Estimated by a model fitted to DFT

Calculations on the CuS (0001) (P63/mmc)/MgAl2C2 (10-11) (P-3m1) interface with surrogate r²SCAN+rVV10 (remark: this method failed a lab check: work of separation) yield an ideal work of separation of 1.5 J/m².
With surrogate r²SCAN+rVV10, we obtain for the V3Sb (110) (Pm-3n)/GaAs (110) (F-43m) interface (remark: this method failed a lab check: work of separation) an ideal work of separation of 3.6 J/m².